Estimated by a model fitted to DFT

When TbAs(100) grown on Sr3P4(100) is calculated with surrogate r2SCAN+rVV10 (remark: this method failed a lab check: work of separation), the work of separation is 0.94 J/m².

We ran surrogate r2SCAN+rVV10 on FePt(100) grown on SiO2(001) [I-42d] (remark: this method failed a lab check: work of separation) and found that its work of separation is 2.04 J/m².

When P21/m HfS3(001) on P-4m2 AlInP2(100) [zincblende (110)] is calculated with surrogate r2SCAN+rVV10, the work of separation is 0.26 J/m².

When TiSi2(010) [Fddd] grown on VB2(10-11) is calculated with surrogate r2SCAN+rVV10, the work of separation is 2.79 J/m².

When Cmmm Ta5B6(010) on Cmcm KCuO2(010) is calculated with surrogate r2SCAN+rVV10 (remark: this method failed a lab check: work of separation), the work of separation is 0.45 J/m².

We ran surrogate r2SCAN+rVV10 on Cd(10-10) grown on Ta5B6(111) and found that its work of separation is 2.54 J/m².

We ran surrogate r2SCAN+rVV10 on In(001) grown on ScSi(010) and found that its work of separation is 1.47 J/m².

We ran surrogate r2SCAN+rVV10 on V2AlC(0001) grown on FeGa3(111) (remark: this method failed a lab check: work of separation) and found that its work of separation is 3.93 J/m².

When A15 W(111) grown on BeS(111)A is calculated with surrogate r2SCAN+rVV10 (remark: this method failed a lab check: work of separation), the work of separation is 2.87 J/m².

We ran surrogate r2SCAN+rVV10 on Pm-3m LaPb3(110) on Pm-3m YPt3(111) and found that its work of separation is 2.47 J/m².

When P-3m1 Ag2F(10-10) on P4/nmm TaMoN(001) is calculated with surrogate r2SCAN+rVV10, the work of separation is 1.92 J/m².

We ran surrogate r2SCAN+rVV10 on P63/mmc Lu(0001) on P6/mmm YSi2(10-11) and found that its work of separation is 2.48 J/m².